# Properties predicted by machine learning for materials that may not exist (not calculations)

## hexagonal Cs3Nb2Cl9 (0001) (P63/mmc, no. 194), from the bulk band edges
ML-HSE06 results
ionization potential (IP): 4.67 eV

## BiReO5 (P212121), (011) surface, from the bulk band edges
ML-HSE06 results
ionization potential (IP): 8.09 eV

## tetragonal selenium monoxide (SeO) (P42/mmc, no. 131), (1 0 2) surface plane, from the bulk band edges
ML-HSE06 results
ionization potential (IP): 6.17 eV

## Lu2TiIrO8 (C2/c), (010) surface, from the bulk band edges
ML-r2SCAN results
ionization potential (IP): 6.27 eV